Calculated results with some random noise added

approximate DFT-HSE06 predicts that the Si_Al-Ca_Al associate in wurtzite AlN has a pairing energy ((Ca_Al-Si_Al)²⁺ formed from Ca_Al⁺ + Si_Al⁺, isolated defects minus complex) of 0.33 eV. approximate DFT-HSE06 predicts that the V_O-Ga_Sn associate in cassiterite (SnO₂) has a pairing energy ((Ga_Sn-V_O)²⁺ formed from Ga_Sn⁰ + V_O²⁺, isolated defects minus complex) of 0.94 eV. approximate DFT-HSE06 predicts that the N_O-Ge_Y associate in cubic Y₂O₃ (Ia-3) has a pairing energy ((Ge_Y-N_O)⁰ formed from Ge_Y⁺ + N_O⁻, isolated defects minus complex) of 1.2 eV. approximate DFT-HSE06 predicts that the Mg_Si-C_O associate in alpha-quartz SiO₂ (P3₂21) (remark: C_O–Mg_Si(-4) may not be converged) has a pairing energy (n-type limit, EF = Ec, isolated defects minus complex) of -4.07 eV. approximate DFT-HSE06 predicts that the F_O-C_O associate in polar orthorhombic HfO₂ (Pca2₁) has a pairing energy ((C_O-F_O)³⁻ formed from C_O²⁻ + F_O⁻, isolated defects minus complex) of 0.39 eV. approximate DFT-HSE06 predicts that the Si_As-In_Ga associate in ZB GaAs (remark: In_Ga–Si_As(0) may not be converged) has a pairing energy (neutral pair from neutral constituents, isolated defects minus complex) of 0.12 eV. approximate DFT-HSE06 gives the La_Zr-La_Zr associate in monoclinic ZrO₂ (P2₁/c) (remark: the host may rearrange around La_Zr–La_Zr(0)) a pairing energy ((La_Zr-La_Zr)⁰ formed from La_Zr⁰ + La_Zr⁰, isolated defects minus complex) of 1.05 eV. approximate DFT-HSE06 gives Al on Hf's site next to Sr on Hf's site in HfZrO4 (Pc) (an ordered alloy) a pairing energy (EF = Ev + Eg/2, isolated defects minus complex) of 0.27 eV. approximate DFT-HSE06 gives the Cᵢ-Mg_Si associate in 4H-SiC (P6₃mc) (remark: Mg_Si–C_i can rearrange into a lower defect) a pairing energy ((Mg_Si-Cᵢ)⁰ formed from Mg_Si⁻ + Cᵢ⁺, isolated defects minus complex) of 3.01 eV. approximate DFT-HSE06 predicts that Hf on Al's site next to a vacancy of Al in theta-Al2O3 (C2/m) has a pairing energy ((Hf_Al-V_Al)⁰ formed from Hf_Al⁺ + V_Al⁻, isolated defects minus complex) of 0.66 eV. approximate DFT-HSE06 predicts that the S_Ge-In_Ge associate in diamond-cubic Ge has a pairing energy ((In_Ge-S_Ge)⁰ formed from In_Ge⁻ + S_Ge⁺, isolated defects minus complex) of 1.43 eV. approximate DFT-HSE06 predicts that the V_B-C_N associate in BN (F-43m) (remark: C_N–v_B(-3) may not be converged; C_N–v_B can rearrange into a lower defect) has a pairing energy ((C_N-V_B)³⁻ formed from C_N⁻ + V_B²⁻, isolated defects minus complex) of -1.19 eV. approximate DFT-HSE06 predicts that the Si_Ge-Al_Ge associate in tetragonal GeO₂ has a pairing energy ((Al_Ge-Si_Ge)⁻ formed from Al_Ge⁻ + Si_Ge⁰, isolated defects minus complex) of 0.27 eV. approximate DFT-HSE06 gives C on N's site next to S on N's site in wurtzite GaN (P63mc) a pairing energy (n-type limit, EF = Ec, isolated defects minus complex) of 0.85 eV. approximate DFT-HSE06 predicts that the Y_La-Sr_La associate in hexagonal La₂O₃ (remark: the host may rearrange around Sr_La–Y_La(+1)) has a pairing energy ((Sr_La-Y_La)⁺ formed from Sr_La⁰ + Y_La⁺, isolated defects minus complex) of 0.31 eV. approximate DFT-HSE06 gives the Cᵢ-Sb_Si associate in diamond cubic Si (Fd-3m) a pairing energy (EF = Ev + Eg/2, isolated defects minus complex) of 0.61 eV. approximate DFT-HSE06 gives the O_N-F_O associate in Si₂N₂O (Cmc2₁) a pairing energy (p-type limit, EF = Ev, isolated defects minus complex) of -0.71 eV. approximate DFT-HSE06 gives P on Si's site next to a vacancy of Ge in zinc-blende SiGe (F-43m) (an ordered alloy) (remark: P_Si–v_Ge(-1) can rearrange into a lower defect; P_Si(+1) can rearrange into a lower defect; v_Ge(-1) can rearrange into a lower defect) a pairing energy (EF = Ev + Eg/2, isolated defects minus complex) of 1.06 eV. approximate DFT-HSE06 gives the Ta_W-P_Se associate in 2H-WSe₂ a pairing energy ((P_Se-Ta_W)⁻ formed from P_Se⁰ + Ta_W⁻, isolated defects minus complex) of -0.1 eV. approximate DFT-HSE06 gives Zn on Ga's site next to interstitial Li in beta-Ga2O3 (C2/m) a pairing energy ((Zn_Ga-Liᵢ)⁺ formed from Zn_Ga⁰ + Liᵢ⁺, isolated defects minus complex) of -0.07 eV.